# Values estimated by a neural network (not calculations)

We ran ML-r2SCAN+rVV10 on non-crystalline La₂O₃-SrO (48.1 mol% La₂O₃, balance SrO) (remark: a learned potential made the glass) and found that its material density is 5.52 g/cc.

We ran ML-DFT-r2SCAN on CuPd3 in I4/mmm and found that its E_f is -0.04 eV/atom.

When tetragonal Ba₂LaCu₂VO₈ in P4/mmm (at 300 K) is calculated with ML-DFT-r2SCAN, the monoisotopic lattice thermal conductivity is 3.4 W/mK.

When tetragonal Ga₂Zn in P4/mmm is calculated with ML-DFT-r2SCAN, the predicted VBM–CBM gap is 0.00 eV.

We ran ML-r2SCAN+rVV10 on monoclinic GeCa₂SnSe₄ in P2/m (at 300 K) and found that its monoisotopic lattice thermal conductivity is 1.48 W/mK.

When cubic Ba₂MgZn₇Hg₂Se₁₂ in P2₁3 is calculated with ML-r2SCAN+rVV10, the predicted VBM–CBM gap is 1.50 eV.

When crystalline MoZrC₂/a-Al₂O₃, with 4.5 O/nm² at the interface is calculated with ML-DFT-r2SCAN (remark: a learned potential made the glass; this method failed a lab check), the effective work function of the metal on the dielectric is 4.10 eV.

When O vacancy in Zr3Ga10Pb2O24 in P1 is calculated with ML-r2SCAN with HSE06 band edges (remark: further charges may be stable), the (0/−) level relative to the valence band maximum is 2.40 eV.

We ran ML-r2SCAN+rVV10 with HSE06 band edges on F incorporated on the Se sublattice (F_Se) in monoclinic GeSiSe₃ in C2/m (remark: further charges may be stable) and found that its (+/0) level relative to the valence band maximum is 0.63 eV.

We ran ML-r2SCAN+rVV10 on monoclinic AuRuTe₄ in P2/m and found that its E_f is -0.18 eV/atom.

When monoclinic Ca₃Cr₂Co₇As₂ in Cm is calculated with ML-DFT-r2SCAN, the K_0 is 79 GPa.

We ran ML-r2SCAN+rVV10 on the orthorhombic Ag₃Sn (001)/tetragonal Bi₂O₂Se (112) interface (remark: this method failed a lab check) and found that its interfacial work of separation is 0.78 J m⁻².